About these data: all values are estimated by a machine-learned model of the named method and are neither calculated nor measured. Some random noise has been added.

The ML-predicted HSE value of the defect-pair binding energy for one chlorine atom adsorbed on the sheet next to an extra aluminum atom on the monolayer in ML MoTe₂ (remark: all defects neutral) is about 2.15 eV.
In this work, the segregation energy (minimum dopant energy over interface sites minus its energy within the semiconductor) for a single carbon interstitial at the RhSi (FeSi type)/Si(001) interface (remark: an idealized interface) at the ML-predicted r²SCAN level is -2.29 eV.
With ML-predicted r2SCAN+rVV10, the separation energy per unit area (after relaxation, impurity kept on the side that minimizes the energy) for Pb(111) on La₂SiO₅(100) with 7.6e14 fluorine atoms per square centimetre between them (remark: this method failed a lab check: a work of adhesion's change between two substrates) is 1.2 J/m².
Our ML-predicted r²SCAN estimate of the relaxed work of adhesion for the Os(0001)/MoN(0001) stack with hydrogen impurities at 7.0e14 cm⁻² between the layers (remark: not checked against measurements) is 1.98 J/m².
For a system consisting of an extra copper atom between lattice sites sitting between the TaC (rock salt) film and the Ge(110) surface (remark: an idealized interface), the ML-predicted r²SCAN segregation energy (best interface site versus semiconductor bulk, negative values favour pile-up) is -1.78 eV.
Q: What is the ML-predicted r²SCAN interfacial segregation energy (energy at the preferred interface site, taking the semiconductor interior as zero) for beryllium occupying one Si site at the boundary between Si(001) and a film of amorphous Mg₀.₈Al₀.₂O₁.₁ (remark: an idealized interface; a learned potential made the glass)? A: -1.1 eV.
Within ML-predicted r²SCAN, the relaxed work of separation for a layer of Pt(111) on a substrate of Ni₂B(101) with 3.1 boron atoms per square nanometre sandwiched between them (remark: not checked against measurements) comes to 3.6 J/m².
Question: For the Zn(0001)/MoSi₂(110) stack with 14.2 atoms/nm² of titanium between the layers (remark: not checked against measurements), what is the interfacial work of separation in ML-predicted r²SCAN? Answer: 2.8 J/m².
The ML-predicted HSE data give the Eb (neutral pair from neutral constituents, isolated defects minus complex) for the Ru–Zr complex (Ru_i–Zr_i) in Si as about 1.1 eV.
As for an interstitial hydrogen atom at the junction of amorphous Nb₂O₅ and Si(001) (remark: an idealized interface; a learned potential made the glass), the segregation energy (final minus initial energy as the dopant leaves the semiconductor interior for the best interface site) with ML-predicted r²SCAN comes out at -2.0 eV.
ML-predicted r2SCAN+rVV10 puts the impurity-modified work of separation for the Ir(001)/ReO₃(110) junction incorporating 2.5 atoms/nm² of chlorine (remark: this method has passed no lab check, and failed one on pairs that react) at 1.0 J/m².
Note that the ML-predicted r²SCAN work of separation for the interface between Al(111) and VB(101) containing an amount of nitrogen equivalent to 0.20 ML (remark: not checked against measurements) is 2.69 J/m².
Question: For the iron-lithium pair (Fe_{i}–Li_{i}) in diamond-cubic Ge (Fd-3m), what is the pairing energy (positive means attraction) for neutral defects in ML-predicted HSE? Answer: 1.1 eV.
The ML-predicted HSE functional places the binding energy E<sub>b</sub> (neutral defects, positive if bound) for Hf on Ge's site next to interstitial Cl in diamond-cubic Ge (Fd-3m) at 1.3 eV.
The short answer is that the ML-predicted HSE binding energy (neutral defects, isolated defects minus complex) for a Cr–Na defect pair (Cr_i–Na_i) in cubic ZnTe is 0.8 eV.
When interstitial Cl next to interstitial Fe in zinc-blende GaAs (F-43m) is treated with ML-predicted HSE, the pair binding energy (isolated defects minus complex) for neutral pair from neutral constituents is about 1.0 eV.
Method: ML-predicted r²SCAN; property: relaxed work of adhesion; structure: MgB₂(101̄1) coated with Cu(001), with nitrogen at an areal density of 12.4 nm^-2 at the boundary (remark: not checked against measurements); value: 0.9 J/m².
